All values below are estimates from a machine-learned model of what the named method would give, not calculations or measurements. Some random noise has been added.

For P on Sn's site next to Se on O's site in rutile SnO2 (P42/mnm), the ML-HSE06 hybrid DFT E$_{b}$ (energy released on pairing) for neutral defects is 0.8 eV.
Estimated E_bind (neutral defects, energy released on pairing) for Fe on Si's site next to interstitial Cu in zinc-blende SiGe (F-43m, an ordered alloy) (ML-HSE06 hybrid DFT): 1.7 eV.
The segregation energy (negative when the best interface site is more stable than a site inside the semiconductor) obtained with ML-r2SCAN meta-GGA for a single H interstitial in the interfacial region of Ir (fcc)/SiGe(110) (remark: an idealized interface) is -1.1 eV.
System: the beryllium–cadmium complex (Be_Ge–Cd_Ge) in rutile GeO2 (No. 136); functional: ML-HSE06 hybrid DFT; pair binding energy (neutral defects, positive = bound): 0.4 eV.
Within ML-HSE06 hybrid DFT, the E_b (isolated defects minus complex) for neutral defects for Ag on Ge's site next to Se on Ge's site in zinc-blende SiGe (F-43m, an ordered alloy) comes to 1.13 eV.
Checked the ML-r2SCAN meta-GGA relaxed separation energy per unit area for RuAl(110) bonded to fluorite-structured CaF2(110) with 8.4 atoms/nm² of Al in between (remark: not checked against measurements) and got 0.7 J m-2.
